Surrogate-model predictions (not simulated directly).

Calculations on Rh3Zn4 in R-3, #148 with ML-r²SCAN yield a ħω_p of 4.53 eV.

With ML-r²SCAN, we obtain for a neutral vacant silver site in KAg6As4 in I4/mmm, #139 (at the Ag-rich extreme) a ΔEf of 0.35 eV.

Calculations on Er8Hg2H3Pd3(10-2) surface in P21/m, #11 with ML-r²SCAN+rVV10 yield a γ_surf of 1.32 J m-2.

With ML-r²SCAN+rVV10, we obtain for amorphous Ta58Al24Ti18 oxide (remark: a learned potential made the glass) an energy of formation ΔEf of -3.11 eV/atom.

Calculations on P on S's site in AsS in Pbcn (in the growth that favours it most) with ML-r²SCAN+rVV10 with HSE06 band edges (remark: further charges may be stable) yield a midgap formation energy of 0.78 eV.

With ML-r²SCAN with HSE06 band edges, we obtain for carbon at the oxygen position in ordered Ba0.25Sr0.75O in Cmmm, #65 (growth conditions giving the lowest defect formation energy) (remark: further charges may be stable) a midgap formation energy of 2.97 eV.

Calculations on Zn and N on each other's sites in CeZn7BN21 in P4mm, #99 (charge: 0) with ML-r²SCAN yield a swap energy ΔE_swap for two nearby atoms of 2.64 eV.

Calculations on Sc3Zr2B4N3(10-10) surface in P63mc, #186 with ML-r²SCAN yield a work function of 3.18 eV.

Calculations on amorphous 41ZnO·23HfO2·21SnO2·15SiO2 with ML-r²SCAN (remark: a learned potential made the glass) yield a static k value of 13.5.

With ML-r²SCAN, we obtain for UCoNi in Imma, #74 a formation energy per atom of -0.14 eV/atom.

Calculations on a neutral vacant germanium site in ErCo2Ge2 in I4/mmm, #139 (at the Ge-rich extreme) with ML-r²SCAN yield a ΔEf of 3.02 eV.

With ML-r²SCAN+rVV10, we obtain for Ba7La2Ag2Bi2Sb4(11-1) surface in C2/c, #15 a γ_surf of 0.66 J m-2.

Calculations on SrCa7Hg8O16 in P63/mmc with ML-r²SCAN yield an effective mass of holes of 3.13 mₑ.

Calculations on amorphous SiO2/HfO2 with an oxide layer of 50% Gd and 50% Sm with ML-r²SCAN (remark: a learned potential made the glass; this method failed a lab check; the HfO2 is largely crystalline) yield a ΔVT of -0.475 V.

With ML-r²SCAN, we obtain for Rh and Zr on each other's sites in ZrRhP in Pnma, #62 (charge: 0) a swap energy ΔE_swap for two nearby atoms of 3.97 eV.

Calculations on rhombohedral CsGeI3(11-20)/cubic ZnSe(110) with ML-r²SCAN+rVV10 (remark: this method failed a lab check) yield an interfacial work of separation of 0.20 J m-2.

With ML-r²SCAN with HSE06 band edges, we obtain for 3C-SiC(100) contacted by LaRh3 (remark: this method failed a lab check) an electron injection barrier of 0.66 eV.

Calculations on Rh(001) in contact with zinc blende-type SiC(110) with ML-r²SCAN+rVV10 (remark: this method failed a lab check) yield an interfacial work of separation of 4.30 J m-2.

Calculations on Sc23MoSe24S24 in P1 with ML-r²SCAN and r²SCAN+rVV10 yield a static εr of 18.7.

With ML-r²SCAN+rVV10, we obtain for Hf(0001) on Mo-ended Mo3Si(110) (A15 structure) (remark: this method failed a lab check) an interfacial work of separation of 4.54 J m-2.

With ML-r²SCAN+rVV10 with HSE06 band edges, we obtain for monolayer ZrNCl on Ti(10-11) (remark: this method failed a lab check) an electron injection barrier of -0.27 eV.

With ML-r²SCAN, we obtain for Ti with Sn in solid solution (500 K) a grain-boundary segregation free energy ΔG_seg of -0.24 eV.

With ML-r²SCAN+rVV10, we obtain for Ti6AuBi in Pm-3, #200 a B0 of 129 GPa.

Calculations on SrAgPd in Cm, #8 with ML-r²SCAN yield an estimated band gap Eg of 0.00 eV.